At the ML-r2SCAN level, the interchange of one N atom and one O atom in phosphoryl nitride (PON) (space group P2₁/c, monoclinic) (charge: 0) shows an energy cost of swapping two nearby atoms of 1.4 eV.
According to ML-r2SCAN+rVV10, the TiN(100)/BaO₂(110) interface, coincidence cell 2 (remark: this method failed a lab check) has a work of separation per unit area of 1.2 J m⁻².